Estimates, from a fitted model

For each compound: ML-estimated average atomic volume [Å³]; ML-estimated volume modulus [GPa]; ML-estimated energy of formation [eV/atom]
cubic Mg1 Sb1 Yb1 [F-43m] | 27 43.3 -0.84
Nd2 O6 Zn3 | 13.0 137 -2.69
Hg5 Se6 Zn1 | 27 56 -0.31
Al1 F6 Mg1 Na1 | 11.5 73 -3.76
BP0.9N0.1 | 11.6 165 -0.48
C7H7Cl3O2 | 12.0 9.9 -0.20
Ge5 Ho2 O13 | 11.7 159 -2.52
Er1 Ir3 Si2 | 15.5 222 -0.97